Estimates, from a fitted model

# ML-estimated bandgap [electronvolts]; ML-estimated incompressibility [gigapascals]; ML-estimated enthalpy of formation from the elements [eV/atom]
BaIn₂Na₂Se₅: 2.37, 30.4, -1.2
As₄CdCrFeGe: 0.47, 73, -0.13
I₆Rb₂W: 0.99, 12.6, -0.9
BFSe: 3.53, 11.2, -1.4
Na₃NbO₂₀Sn₆Zn₉: 2.96, 59, -1.8
Cl₃Cs₂IZn: 5.19, 12.3, -1.9
C2 TeS0.01Se1.99: 1.24, 18.5, -0.03
H₀.₃K₀.₇LaTiO₄: 3.94, 98, -3.2
InAl₂.₉₅La₀.₀₅N₄ (P6₃mc, no. 186): 3.87, 177, -1.2
Ba₂CaIn₂O₆: 3.27, 103, -2.5
NPS₂Sr: 3.70, 41.7, -1.2
NdSb0.1Te1.9: 0.55, 59, -1.4
BaNa₂Se₄Si: 3.30, 29.7, -1.4
Cu₂.₀₃Zn₁.₀₄Ge₀.₆₄₀₂Sn₀.₀₁₉₈Si₀.₃₁Se₄: 1.49, 69, -0.46
Ag₃CsNd₂Se₅: 1.75, 43.2, -1.3
Cu₂K₂O₄Ti: 2.58, 48.3, -1.9